Values estimated by a neural network for known or invented materials (not calculations)

Crystal; Symmetry; System; Functional; Formation energy of a close antisite pair [eV]
SrPdIrSi₂; I4̄m2; pair of Ir_Pd and Pd_Ir antisite defects, charge: 0; ML-r²SCAN; -0.05